Task: estimate the ML-r²SCAN, from the Fermi surface result for the strontium hafnium cadmium nitride Sr₂₉Hf₅Cd₁₄N₁₄ (Cccm, #66).
Answer: mean plasma energy ħω_p 1.66 eV

Q: What does ML-r²SCAN+rVV10 give for AgGeSb (C2, #5)?
A: The bare plasma frequency ω_pl is 0.75 eV.